These calculated values have been blurred a little, so none is exact.

Using approximate HSE06 hybrid DFT, we find that the E$_{b}$ for E$_{F}$ at the CBM (positive = bound) for an Y$_\text{Al}$-C$_\text{Al}$ pair in alpha-Al$_{2}$O$_{3}$ (remark: C_Al–Y_Al(-5) can rearrange into a lower defect; C_Al–Y_Al(-5) has rearranged away from the named sites; the host may rearrange around C_Al–Y_Al(-5); C_Al–Y_Al(-5) may not be converged; the host may rearrange around C_Al(-3)) is about 3.68 eV.
The table lists the approximate r2SCAN meta-GGA E$_{b}$ for (C$_\text{O}$–Ca$_\text{Hf}$)$^{-}$ formed from C$_\text{O}^{+}$ + Ca$_\text{Hf}^{2-}$ (positive = bound) for a Ca$_\text{Hf}$-C$_\text{O}$ pair in baddeleyite-type HfO$_{2}$ as 1.60 eV.
As for Cl on C's site next to Sc on Si's site in 4H-SiC (P63mc), the E$_{b}$ for (Cl$_\text{C}$–Sc$_\text{Si}$)$^{2-}$ formed from Cl$_\text{C}^{-}$ + Sc$_\text{Si}^{-}$ (positive = bound) with approximate HSE06 hybrid DFT comes out at 0.59 eV.
The E$_{b}$ for (S$_\text{Ge}$–V$_\text{Ge}$)$^{+}$ formed from S$_\text{Ge}^{2+}$ + V$_\text{Ge}^{-}$ (positive = bound) obtained with approximate HSE06 hybrid DFT for a V$_\text{Ge}$-S$_\text{Ge}$ pair in diamond-cubic Ge is 1.88 eV.
In the approximate HSE06 hybrid DFT description of a N$_\text{O}$-Hf$_\text{Zr}$ pair in monoclinic ZrO$_{2}$ (P2$_{1}$/c, monoclinic), the E$_{b}$ for (Hf$_\text{Zr}$–N$_\text{O}$)$^{2+}$ formed from Hf$_\text{Zr}^{0}$ + N$_\text{O}^{2+}$ (positive = bound) is 0.18 eV.
The approximate PBE0 result for the E$_{b}$ for (Al$_\text{Hf}$–S$_\text{O}$)$^{5+}$ formed from Al$_\text{Hf}^{-}$ + S$_\text{O}^{6+}$ (positive = bound) of Al on Hf's site next to S on O's site in monoclinic HfO2 (P21/c) (remark: the host may rearrange around Al_Hf–S_O(+5); Al_Hf–S_O(+5) may not be converged; the host may rearrange around S_O(+6); S_O(+6) may not be converged; a level of Al_Hf–S_O may be missing) is 4.09 eV.
Applied to a C$_\text{i}$-Al$_\text{C}$ pair in diamond (C), approximate HSE06 hybrid DFT gives the E$_{b}$ for E$_{F}$ at midgap (positive = bound) as about 1.27 eV.
